Surrogate-model predictions for real and hypothetical materials:

formula; symmetry; theory; hole mass [m_e]
Ba₆Se₃SO₁₈; Fddd, #70; ML-r2SCAN; 7.2
rubidium silicide; P3m1, #156; ML-r2SCAN; 1.81
V3Hf2O8; Pc; ML-r²SCAN+U; 10.7
CeCoPa2O8; P2/m; ML-r²SCAN+U+rVV10; 2.81
platinum(II) sulfide; P4₂/m, #84; ML-r2SCAN; 0.95
CoMn₂O₅; Imma, #74; ML-r²SCAN+U; 2.13
Si₂₀H₁₄F₄O₄; P-1, #2; ML-r²SCAN+rVV10; 1.41
Cd₅O₄(OH)₂; P-3m1, #164; ML-r²SCAN+rVV10; 1.89
TlInP₂Pb₂Se₈; P2/m, #10; ML-r²SCAN+rVV10; 1.02
MnPtSbO6; C2/c; ML-r²SCAN+U; 2.15
Cu₂ZrTeS₂; C2/m, #12; ML-r2SCAN; 0.48
Al₂SiS; P-4m2, #115; ML-r2SCAN; 0.53
V₃CuBi₂Mo₃O₁₈; R3m, #160; ML-r²SCAN+U; 11.6
C2H14B2N2; P21/c; ML-r²SCAN+rVV10; 5.7
calcium hydrogen difluoride; Fddd, #70; ML-r2SCAN; 7.2
Ag₂BeSnS₄; I4₁/amd, #141; ML-r²SCAN+rVV10; 0.83